Machine-learning estimates, not calculations

InGaZnO4 (P2/m), missing Ga atom beside Sr at a Ga site, an ordered alloy | surrogate HSE06 | reaction energy gain for Sr_Ga(-1) + v_Ga(-2) → Sr_Ga–v_Ga(-3): 0.18 eV
α-Al2O3, P on O's site next to interstitial O | ML-estimated HSE06 (remark: shallow levels aren't counted) | -1/-3 level relative to the VBM: 5.21 eV
monoclinic ZrO2 (P21/c), one Mg atom in place of a host Zr atom as a nearest neighbour of the Cr_i defect | ML-predicted HSE06 (remark: shallow levels aren't counted) | transition level above valence band (-1/-2): 4.48 eV
bixbyite Sc2O3, Sr_Sc substitutional defect and interstitial K on neighbouring sites | ML-predicted HSE06 | neutral complex dissociation energy: 5.23 eV